Machine-learning estimates, not calculations

Formula, Theory, Remark, Work of separation W_sep [J m-2]
Fd-3m TiW(110) [bcc (110)] on P42/mnm SnO2(110), ML-estimated r²SCAN+rVV10, this method failed a lab check: work of separation, 3.09
Mg(0001) on YAlO3(100) (orthorhombic perovskite structure), ML-estimated r²SCAN+rVV10, this method failed a lab check: a work of adhesion's change between two substrates, 1.04
tetragonal Zr3Ge(100)/tetragonal WO3(001), ML-estimated r²SCAN+rVV10, this method failed a lab check: work of separation, 3.38
half-Heusler LiZnN(110)/rhombohedral AlF3(10-14), ML-estimated r²SCAN+rVV10, -, 1.76
HfN(001)/CuAu(101) interface, ML-estimated r²SCAN+rVV10, "this method has passed no lab check, and failed one on pairs that react", 2.74
rock-salt GdSb(100)/fcc Th(111), ML-estimated r²SCAN+rVV10, -, 2.29
NbN(110)/Hf(0001) interface, ML-estimated r²SCAN+rVV10, "this method has passed no lab check, and failed one on pairs that react", 4.25
Pm-3m ScPt(110) on P6/mmm YSi2(10-11), ML-estimated r²SCAN+rVV10, -, 2.14
cubic LaMg(110)/hexagonal Be(10-10), ML-estimated r²SCAN+rVV10, -, 2.48
trigonal SiTe2(0001)/cubic BaTe(100), ML-estimated r²SCAN+rVV10, this method failed a lab check: work of separation, 0.36
cubic GaP(111)B/cubic GaAs(111)A, ML-estimated r²SCAN+rVV10, -, 2.49
orthorhombic YGe(001)/tetragonal AgGaSe2(110), ML-estimated r²SCAN+rVV10, this method failed a lab check: work of separation, 1.58
cubic YB12(111)/trigonal MgO2H2(0001), ML-estimated r²SCAN+rVV10, this method failed a lab check: work of separation, 0.44
orthorhombic ZrGe2(001)/cubic RuAl(110), ML-estimated r²SCAN+rVV10, -, 3.34
C15 YRh2(111)/hexagonal Zn(0001), ML-estimated r²SCAN+rVV10, -, 3.14
rhombohedral KTbS2(10-11)/monoclinic As2Te3(001), ML-estimated r²SCAN+rVV10, -, 0.4